# Properties predicted by machine learning for real and hypothetical materials (not simulated directly)

With ML-DFT (r2SCAN), we obtain for Y4Pt4Si in P42/n an ωp of 2.65 eV.

With ML-DFT (r2SCAN), we obtain for InMgGeN3 in Cc a high-frequency dielectric constant of 5.39.